These calculated values have been blurred a little, so none is exact.

When the F–C complex ($\mathrm{F_{i}}$–$\mathrm{C_{O}}$) in m-HfO$_{2}$ (remark: C_O–F_i can rearrange into a lower defect; F_i can rearrange into a lower defect) is treated with approximate DFT-HSE06, the association energy for ($\mathrm{C_{O}}$–$\mathrm{F_{i}}$) (q = 0) from $\mathrm{C_{O}}$ (q = +1) + $\mathrm{F_{i}}$ (q = -1) (> 0 is attractive) is 2.3 eV.
For a system consisting of Ge on Al's site next to a vacancy of Al in alpha-Al2O3 (R-3c) (remark: Ge_Al–v_Al can rearrange into a lower defect; v_Al can rearrange into a lower defect), the approximate PBE0 association energy for ($\mathrm{Ge_{Al}}$–$\mathrm{Va_{Al}}$) (q = +1) from $\mathrm{Ge_{Al}}$ (q = +1) + $\mathrm{Va_{Al}}$ (q = 0) (> 0 is attractive) is about 0.59 eV.
Within approximate DFT-r2SCAN, the association energy for ($\mathrm{Sn_{Si}}$–$\mathrm{Va_{Si}}$) (q = -4) from $\mathrm{Sn_{Si}}$ (q = 0) + $\mathrm{Va_{Si}}$ (q = -4) (> 0 is attractive) for the vacancy–Sn complex ($\mathrm{Va_{Si}}$–$\mathrm{Sn_{Si}}$) in quartz (SiO$_{2}$) (P3$_{2}$21) (remark: Sn_Si–v_Si(-4) may not be converged; Sn_Si–v_Si can rearrange into a lower defect; v_Si(-4) may not be converged) comes to 2.39 eV.
Result for the Co–B complex ($\mathrm{Co_{i}}$–$\mathrm{B_{Si}}$) in diamond cubic Si, approximate DFT-r2SCAN level, association energy for ($\mathrm{B_{Si}}$–$\mathrm{Co_{i}}$) (q = 0) from $\mathrm{B_{Si}}$ (q = -1) + $\mathrm{Co_{i}}$ (q = +1) (> 0 is attractive): about 0.01 eV.
With exchange and correlation described by approximate PBE0, the association energy for ($\mathrm{Mg_{Hf}}$–$\mathrm{Ta_{Hf}}$) (q = +1) from $\mathrm{Mg_{Hf}}$ (q = 0) + $\mathrm{Ta_{Hf}}$ (q = +1) (> 0 is attractive) for the Ta–Mg complex ($\mathrm{Ta_{Hf}}$–$\mathrm{Mg_{Hf}}$) in hafnium oxide (HfO$_{2}$) (Pca2$_{1}$) (remark: the host may rearrange around Mg_Hf–Ta_Hf(+1); the host may rearrange around Mg_Hf(0)) is about 0.62 eV.
For the Si–Mg complex ($\mathrm{Si_{In}}$–$\mathrm{Mg_{In}}$) in bixbyite In$_{2}$O$_{3}$ (Ia$\bar{3}$), we find the approximate DFT-r2SCAN association energy for ($\mathrm{Mg_{In}}$–$\mathrm{Si_{In}}$) (q = +1) from $\mathrm{Mg_{In}}$ (q = 0) + $\mathrm{Si_{In}}$ (q = +1) (> 0 is attractive) to be about 0.51 eV.
Our approximate DFT-HSE06 estimate of the association energy for Fermi level at the host's own trapped hole's level (> 0 is attractive) for the Si–Sc complex ($\mathrm{Si_{Hf}}$–$\mathrm{Sc_{Hf}}$) in ferroelectric orthorhombic HfO$_{2}$ (remark: the host may rearrange around Sc_Hf–Si_Hf(+2); the host may rearrange around Sc_Hf(+1)) is 0.73 eV.
As for the vacancy–S complex ($\mathrm{Va_{O}}$–$\mathrm{S_{O}}$) in baddeleyite-type HfO$_{2}$ (remark: a level of S_O–v_O may be missing), the association energy for ($\mathrm{S_{O}}$–$\mathrm{Va_{O}}$) (q = +2) from $\mathrm{S_{O}}$ (q = 0) + $\mathrm{Va_{O}}$ (q = +2) (> 0 is attractive) with approximate DFT-HSE06 comes out at 1.67 eV.
Question: For the O–Mg complex ($\mathrm{O_{P}}$–$\mathrm{Mg_{Ga}}$) in zinc-blende GaP, what is the association energy for ($\mathrm{Mg_{Ga}}$–$\mathrm{O_{P}}$) (q = -2) from $\mathrm{Mg_{Ga}}$ (q = -1) + $\mathrm{O_{P}}$ (q = -1) (> 0 is attractive) in approximate DFT-HSE06? Answer: about 1.11 eV.
Applied to the F–Ga complex ($\mathrm{F_{i}}$–$\mathrm{Ga_{Ge}}$) in α-Ge, approximate DFT-HSE06 gives the association energy for Fermi energy at the conduction band edge (> 0 is attractive) as about -0.15 eV.
According to approximate DFT-HSE06, the association energy for Fermi level at the host's own trapped hole's level (> 0 is attractive) for the Y–N complex ($\mathrm{Y_{Ge}}$–$\mathrm{N_{O}}$) in α-quartz GeO$_{2}$ (P3$_{1}$21) (remark: N_O–Y_Ge(+3) can rearrange into a lower defect; N_O–Y_Ge(+3) may not be converged; N_O–Y_Ge can rearrange into a lower defect; a lower state of N_O–Y_Ge(+3) may be missing; the host may rearrange around N_O(+2); Y_Ge can rearrange into a lower defect; the host may rearrange around Y_Ge(+2); a lower state of Y_Ge(+2) may be missing) equals 1.86 eV.
Method: approximate DFT-HSE06; property: association energy for ($\mathrm{Sb_{Si}}$–$\mathrm{Cl_{i}}$) (q = 0) from $\mathrm{Sb_{Si}}$ (q = +1) + $\mathrm{Cl_{i}}$ (q = 0) + e⁻ (> 0 is attractive); structure: the Cl–Sb complex ($\mathrm{Cl_{i}}$–$\mathrm{Sb_{Si}}$) in diamond cubic Si (Fd$\bar{3}$m); value: 0.3 eV.
Approximate DFT-r2SCAN | the Zn–Cd complex ($\mathrm{Zn_{In}}$–$\mathrm{Cd_{In}}$) in zinc-blende InP (F$\bar{4}$3m) | association energy for ($\mathrm{Cd_{In}}$–$\mathrm{Zn_{In}}$) (q = -2) from $\mathrm{Cd_{In}}$ (q = -1) + $\mathrm{Zn_{In}}$ (q = -1) (> 0 is attractive) | about -0.41 eV
